# Neural-network predictions for possibly hypothetical materials (not calculations)

We ran ML-r2SCAN on La3MoS6(BS3) in P63 (remark: without LO-TO splitting) and found that its highest phonon wavenumber at q = 0 (without LO–TO splitting) is 836 1/cm.

When Pu3Al2Cd3Ni10O28 in C2/c is calculated with ML-PBEsol+U, the static dielectric constant is 15.3.

We ran ML-r2SCAN+rVV10 on Zn2GaO2N in I4/mcm and found that its CBM effective mass is 0.224 m₀.

We ran ML-r2SCAN on amorphous Zn–Al–Ge (26 at.% Zn, 21 at.% Al and 53 at.% Ge) (remark: a learned potential made the glass; the modulus is about 15% above a fully relaxed glass's) and found that its Young's modulus is 82 GPa.

We ran ML-r2SCAN+rVV10 on RuAl (110) bonded to BeAl2O4 (101) (olivine structure) (remark: this method failed a lab check) and found that its work of separation (WoS) is 1.49 J/m2.

We ran ML-r2SCAN+rVV10 on PtTe2 monolayer supported on ZrSiSe and found that its work of adhesion W_adh for rigid separation is 0.32 J/m2.

When the (001) face of Mn7Cr5Si6SbO30 in P21/c is calculated with ML-r2SCAN+U, the VBM depth below vacuum is 5.63 eV.

When Pt12AgIn3 in P4/mmm is calculated with ML-r2SCAN, the Drude plasma energy ħΩ_p is 4.46 eV.